Values estimated by a neural network for possibly hypothetical materials (not simulated directly):

[ML-DFT (r2SCAN)] HfFeSb2 (P-3m1): absorption of a small sphere in water (400 to 700 nm) = 14.6 μm²/μm³
[ML-DFT (r2SCAN)] CaZn2SbSi (I-4m2): absorption of a small sphere in water (400 to 700 nm) = 11.0 μm²/μm³